# Values estimated by a neural network for real and hypothetical materials (not calculations)

Q: What does ML-r2SCAN meta-GGA give for HfSc3C2 [R-3m]?
A: The shear modulus is 56 GPa.

Q: What does ML-r2SCAN+rVV10 give for NbZn3Mg12Te16 [I-42m]?
A: The shear modulus is 12.7 GPa.

Task: estimate the ML-r2SCAN+U+rVV10 result for Mn2Po3O8 [C2/m].
Answer: shear modulus 25.1 GPa

Q: What does ML-r2SCAN meta-GGA give for Pd2Th2Sb [P4/mbm]?
A: The shear modulus is 31.7 GPa.

Q: What does ML-r2SCAN meta-GGA give for Zn2HgSe3 [Cmc21]?
A: The shear modulus is 22.9 GPa.

Q: What does ML-r2SCAN meta-GGA give for Cs3BO3 (cesium orthoborate) [R-3c]?
A: The shear modulus is 7.4 GPa.

Q: What does ML-r2SCAN+D4 give for TeSO3F2 [P21]?
A: The shear modulus is 10.8 GPa.

Task: estimate the ML-r2SCAN+rVV10 result for YGd2KO4I2 [P4/mmm].
Answer: shear modulus 25.9 GPa